Surrogate-model predictions

At the estimated HSE06 level, the Nb_Al-V_N pair in w-AlN (remark: shallow levels aren't counted) shows a (+1/0) level measured from the valence band maximum of 3.34 eV.